tetragonal zinc silicon arsenide (110)/rutile cobalt(II) fluoride (100) junction, fit 2
functional: ML-r²SCAN+rVV10 with HSE06 band edges
barrier height for holes going from the film to the substrate: 2.56 eV

InPO₄ [Cmcm, no. 63], iodine substitutional on oxygen
functional: ML-DD-RSH-CAM
remark: further charges may be stable
trap level Et − Ev (+/0): 5.45 eV

melt-quenched amorphous Te₀.₇₇As₀.₁₉Ge₀.₀₄
functional: ML-HSE06
remark: a learned potential made the glass
estimated E_gap (excl. tail states): 1.23 eV

cubic titanium nitride (100) on a chalcopyrite magnesium germanium phosphide (001) substrate
functional: ML-r²SCAN+rVV10
remark: this method failed a lab check
interface separation energy: 1.12 J/m²